Estimated by a model fitted to DFT

{"compound": "monoclinic HfO2", "space_group": "P21/c", "system": "H_i defect and an extra Cu atom between lattice sites side by side", "method": "ML-predicted HSE06", "binding energy with pair and constituents neutral [eV]": 3.17}
{"compound": "4H-SiC", "space_group": "P63mc", "system": "nearest-neighbor pair of an iron atom at an interstitial site and a boron atom occupying a silicon site", "method": "estimated HSE06", "energy released by the reaction B_Si(-1) + Fe_i(+1) → B_Si–Fe_i(0) [eV]": 1.43}
{"compound": "β-Ga2O3", "system": "Fe interstitial beside substitutional Be on the Ga sublattice", "method": "ML-predicted HSE06", "binding energy (positive if they attract) (Fermi level at the conduction band's bottom) [eV]": 0.58}
{"compound": "m-ZrO2", "system": "Zn_Zr-Li_i complex", "method": "estimated HSE06", "complex binding energy with E_F at mid-gap [eV]": 1.23}
{"compound": "2H-AlN", "system": "Nb_Al-Li_i pair", "method": "ML-estimated HSE06", "complex binding energy with E_F at the conduction band's bottom [eV]": 1.89}
{"compound": "wurtzite GaN", "system": "Mo at a site normally held by Ga with interstitial Ga as its nearest neighbour", "method": "ML-predicted HSE06", "neutral complex dissociation energy [eV]": 1.96}
{"compound": "zinc-blende GaAs", "space_group": "F-43m", "system": "Si_As substitution beside Se substituting for As", "method": "estimated HSE06", "stabilization energy of the pair in Se_As(+1) + Si_As(-1) → Se_As–Si_As(0) [eV]": 0.28}
{"compound": "HfZrO4", "space_group": "Pc", "system": "Sc at a site normally held by Hf and Sb at a site normally held by Zr on neighbouring sites, an ordered alloy", "method": "ML-HSE06", "binding energy in the neutral charge state [eV]": 3.82}